Output of a DFT surrogate for possibly hypothetical materials:

formula; symmetry; case; functional; remark; result
GeSeS glass (atomic ratio Ge:Se:S = 26:22:52); -; -; ML-r2SCAN+D3; a learned potential made the glass; formation energy -0.19 eV/atom
(100)-oriented Sr5Sb2O2 surface; Ima2; -; ML-r2SCAN+rVV10; -; ionization potential 2.28 eV
single-layer MoTe2 in contact with TaS2; -; -; ML-r2SCAN+rVV10; -; unrelaxed work of separation 0.36 J/m²
Te; R-3m; dilute Cr solute; ML-r2SCAN+rVV10; -; heat of solution from its element -0.60 eV
LiDyW2O8; P2/c; V on Dy's site, in the growth that favours it most; ML-r2SCAN with HSE06 band edges; further charges may be stable; formation energy with Fermi level in mid gap 0.87 eV
Cu16Al16PoSe16S15; C2; -; ML-r2SCAN; -; static permittivity 8.9
hafnium trialuminide; I4/mmm; -; ML-r2SCAN; -; resistivity at 300 K 10.1 μΩ cm
Si22.3P8.2Ca2.3O67.3 glass; -; -; ML-r2SCAN+rVV10; a learned potential made the glass; Young's modulus 59 GPa
Cmc21 SrBi2Ta2O9(100) on P-3m1 SrZn2As2(10-11); -; -; ML-r2SCAN+rVV10 with HSE06 band edges; -; valence offset (film less substrate) -3.30 eV
amorphous Nb57N29Mo14; -; -; ML-r2SCAN; "a learned potential made the glass; the modulus is about 15% above a fully relaxed glass's"; Young's modulus 197 GPa
bcc niobium; -; Rh as a dilute alloying solute; ML-r2SCAN; -; heat of solution from its element -1.41 eV
Ta–Si–O–N glass (19 at.% Ta, 13.8 at.% Si, 51 at.% O and 16.1 at.% N); -; -; ML-r2SCAN; a learned potential made the glass; formation energy -2.39 eV/atom
(001)-oriented ZnCo8Sb15 surface; Pnnm; -; ML-RPBE; -; adsorption energy of O by RPBE 0.78 eV
(100)-oriented ordered In0.5GaAl0.5O3 surface; Pbca; -; ML-r2SCAN; -; ionization potential 6.95 eV
Si(100)/NaScO2(0001) interface; -; -; ML-r2SCAN+rVV10 with HSE06 band edges; -; valence offset (film less substrate) 0.53 eV
CaTlSiClO4; P21/c; -; ML-r2SCAN and HSE06; -; static permittivity 14.2